{"compound": "Cd2Zn2EuP(10-11) slab", "space_group": "P-3m1", "method": "ML-DFT (r2SCAN)", "surface energy σ [J/m2]": 0.69}
{"compound": "ZnPdBa(100) slab", "space_group": "Pnma", "method": "ML-DFT (r2SCAN)", "surface energy σ [J/m2]": 0.62}